Approximate values from a learned model (not simulated directly).

Calculations on Cs2GdNbY6 (space group Fm-3m) with ML-HSE yield a net magnetization of 0.098 T.

With ML-r²SCAN, we obtain for Y2NiSn (space group Amm2) a reflectivity for light of wavelength 450 nm of 44.0 %.

With ML-r²SCAN, we obtain for Ba2ZnO6 (space group P42/mnm) (at 300 K) a phonon thermal diffusivity D_ph of 0.82 mm²/s.

Calculations on LiLaP2O7 (space group P2_1) with ML-r²SCAN yield an energy-harvesting figure of merit FOM_max of 0.77 GPa.

Calculations on Hf2SiNi2Ag4GeAs3 (space group C2/m) with ML-r²SCAN yield a reflectivity for light of wavelength 550 nm of 49.1 %.

With ML-r²SCAN, we obtain for YPdP (space group P6_3/mmc) an ε_2^inter(1.5 eV) of 12.4.

With ML-r2SCAN+SOC, we obtain for Li2Cd3Br8 (space group R3) a k-linear conduction-band spin-splitting coefficient of 0.0669 eV Å.

Calculations on SrPuF6 (space group R-3m) with ML-r2SCAN shifted to the HSE06 gap yield a lowest photon energy with direct absorption coefficient α_dir ≥ 10 μm⁻¹ of 7.28 eV.

With ML-r²SCAN, we obtain for Sc2Ag3Sn3 (space group Pmmm) a reflectivity for light of wavelength 650 nm of 61.0 %.

Calculations on Na2LaThO(PO4)2 (space group Pnma) with ML-r2SCAN+U shifted to the HSE06 gap yield an optical birefringence at 589 nm of 0.0252.

With ML-r²SCAN, we obtain for TaGaSi5Ru6 (space group P-31m) a cohesive energy per atom with spin-orbit coupling (SOC) of 5.96 eV per atom.

With ML-r2SCAN+rVV10 with HSE06 band edges, we obtain for BaS(100) (Fm-3m) on top of ThO2(111) (Fm-3m) a band offset CBM(BaS) − CBM(ThO2) of -1.34 eV.

With ML-r²SCAN, we obtain for Ca6Sc7O16F (space group I-42d) an effective mass of electrons along the crystallographic c axis of 1.29 m_e.

With ML-r²SCAN, we obtain for Y8CSe3S3 (space group R-3m) a max. phononic bandgap width of 80 cm^-1.

With ML-r2SCAN+rVV10, we obtain for RbNaCeBr6 (space group P4_2nm) a hole eff. mass (ab plane) of 7.6 m_e.

Calculations on LaBiSb2 (space group P4/mmm) with ML-r2SCAN+rVV10 yield a lowest of the three principal unscreened plasma energies of 6.37 eV.